Surrogate-model predictions

ML-HSE06 predicts that a nearest-neighbor pair of interstitial N and a K interstitial in diamond cubic Si has a complex binding energy with E_F at the conduction band's bottom of 1.21 eV.

ML-estimated HSE06 gives a nearest-neighbor pair of Ca at an Al site and a Be_Al substitution in α-Al2O3 (space group R-3c) a binding energy (positive if they attract) (between neutral defects) of 1.14 eV.

surrogate HSE06 predicts that beryllium in place of one hafnium atom paired with potassium in place of one hafnium atom in monoclinic HfO2 has a binding energy (Fermi level at the conduction band's bottom) of -0.23 eV.

surrogate HSE06 gives substitutional Zr on the Si sublattice beside a Pd_C substitution in 4H-SiC a binding energy (positive if they attract) (Pd_C(0) + Zr_Si(0) → Pd_C–Zr_Si(0)) of 0.69 eV.